Machine-learning estimates, not calculations

[ML-predicted r2SCAN+rVV10] body-centered cubic Nb(111) with a hexagonal HfB₂(10-11) overlayer: W_sep = 4.13 J/m²
[ML-predicted r2SCAN+rVV10] Pm-3n Nb3Te(111) on Fm-3m PbS(111) (remark: this method failed a lab check: work of separation): W_sep = 2.33 J/m²
[ML-predicted r2SCAN+rVV10] cubic LaSb(100) with a L12 ThRh₃(100) overlayer: W_sep = 3.06 J/m²
[ML-predicted r2SCAN+rVV10] tetragonal Ca₃BN₃(110) with an A15 Nb₃Te(100) overlayer (remark: this method failed a lab check: work of separation): W_sep = 2.15 J/m²
[ML-predicted r2SCAN+rVV10] Pb(111)/NbB(111) (remark: this method has passed no lab check, and failed one on pairs that react): W_sep = 1.9 J/m²
[ML-predicted r2SCAN+rVV10] P6/mmm NdGa2(0001) on P4/mmm BaNb4O6(001): W_sep = 2.16 J/m²
[ML-predicted r2SCAN+rVV10] cubic GaP(110) with a cubic ZnSe(110) overlayer: W_sep = 1.56 J/m²
[ML-predicted r2SCAN+rVV10] orthorhombic BaMgF₄(010) with a rhombohedral LiCoO₂(10-14) overlayer: W_sep = 0.86 J/m²